ML-r²SCAN predicts that nickel beryllium phosphide (NiBeP) (space group F$\bar{4}$3m) has a formation energy of -0.4 eV per atom.
ML-r²SCAN predicts that Al5Sb3Te3 (space group Cm) has a shear modulus of 24 GPa.
ML-r²SCAN+rVV10 predicts that potassium indium selenide (K$_{5}$InSe$_{4}$) (space group Pbca) has a hole mass of 8 m_e.
ML-HSE06 with spin–orbit coupling predicts that AlAs0.9375Sb0.0625/Al0.875Ga0.125As on GaAs(110) (remark: this method failed a lab check) has a hole barrier from the first layer into the second of 0.1 eV.
ML-r²SCAN with HSE06 band edges predicts that S$_{P}$ in ruthenium phosphide (RuP$_{4}$) (space group P$\bar{1}$) (remark: further charges may be stable) has a transition level above valence band (+1/0) of 1.8 eV.
ML-r²SCAN predicts that ErAu2 on Si(001) has an interface energy of 0.7 J/m².
an ML model of a dielectric-dependent hybrid with spin–orbit coupling predicts that the LaAl$_{0.5}$Sc$_{0.5}$O$_{3}$/BaHf$_{0.75}$Ge$_{0.25}$O$_{3}$ heterojunction, coherently strained to (001)-oriented LaAl$_{0.25}$Sc$_{0.75}$O$_{3}$ (remark: this method failed a lab check) has a hole barrier from the first layer into the second of 0.4 eV.
ML-r²SCAN+rVV10 with HSE06 band edges predicts that an orthorhombic NiGe(001)/4H SiC(0001)A Schottky contact (remark: this method failed a lab check) has an electron barrier of 1.7 eV.